orthorhombic Al2AgMg in Cmcm
functional: ML-r2SCAN
interband part of Im ε(ω) at a photon energy of 3 eV: 16.0

tetragonal ordered NbW0.8Mo0.2 in P4/mmm
functional: ML-r2SCAN
interband part of Im ε(ω) at a photon energy of 3 eV: 19.7

LaSnGa11 in C2/m
functional: ML-r2SCAN
interband part of Im ε(ω) at a photon energy of 3 eV: 12.2

Ag2CoMg in Pmm2
functional: ML-r2SCAN
interband part of Im ε(ω) at a photon energy of 3 eV: 8.3